Properties predicted by machine learning for real and hypothetical materials

SSr4 (C2/m); ML-r2SCAN meta-GGA; plasmonic quality −ε1/ε2 at 633 nm: 0.85
Ge(TeO3)2 (P21/c), Ge vacancy, in the growth that favours it most; ML-r2SCAN with HSE06 band edges (remark: further charges may be stable); formation energy with Fermi level at valence band top (charge +1): 4.51 eV
Nb5Rh6Ga (Immm); ML-r2SCAN meta-GGA; interband ε2 (2 eV): 32.5
Mn2HfO6 (C2/m); ML-r2SCAN+U+rVV10 and HSE06; total infrared intensity: 11531 km/mol
MgIn29Sn5 (Im-3m); ML-r2SCAN meta-GGA; universal anisotropy index: 1.00
Y3NiIn3Ge2 (P-62m); ML-r2SCAN meta-GGA; colour CIELAB (L*): 76.2
Sr2Rh (I4/mmm); ML-r2SCAN meta-GGA; permittivity at 633 nm (ε1): -3.5
Cs2RbVCl6 (Fm-3m); ML-r2SCAN+U+rVV10; distance to the next conduction band of its spin: 1.38 eV